Compound & Space group & Case & Theory & Remark & Result \\
\hline
InAsSb (Sb content 12.5%)/In$_{0.875}$Ga$_{0.125}$As$_{0.125}$P$_{0.875}$ interface, (001) orientation, at the in-plane lattice constant of InP & - & - & ML-HSE06+SOC & this method failed a lab check & ΔE$_v$ (InAs$_{0.875}$Sb$_{0.125}$ relative to In$_{0.875}$Ga$_{0.125}$As$_{0.125}$P$_{0.875}$) 0.68 eV \\
Sc$_7$Mn$_2$Fe$_{14}$Sb & #160 & - & ML-r²SCAN+rVV10 & - & predicted energy band gap 0.00 eV \\
TaMn$_2$Nb$_3$O$_{11}$ & #44 & - & ML-r²SCAN+U & - & elastic shear modulus 71 GPa \\
a-Ge$_{34}$Se$_{14}$Te$_{52}$ & - & - & ML-r²SCAN with HSE06's shift & a learned potential made the glass; this method failed a lab check & predicted E$_g$ (Tauc) 0.60 eV \\
cadmium sulphide & #186 & missing cadmium atom (v$_{\mathrm{Cd}}$), defect formation energy minimized over growth conditions & ML-r²SCAN+rVV10 with HSE06 band edges & further charges may be stable & defect formation energy with E$_F$ halfway between the VBM and CBM 2.21 eV \\
LaNpN$_3$ & #62 & - & ML-r2SCAN & - & electronic contribution to the dielectric constant 10.7 \\
a-Se$_{46}$Si$_{33}$Te$_{21}$ & - & - & ML-r²SCAN with HSE06's shift & a learned potential made the glass; this method failed a lab check & predicted E$_g$ (Tauc) 1.86 eV \\
a-Ge$_{37}$Mg$_7$Se$_{38}$Si$_{18}$ & - & - & ML-r²SCAN+rVV10 & a learned potential made the glass & energy of formation -0.21 eV atom⁻¹ \\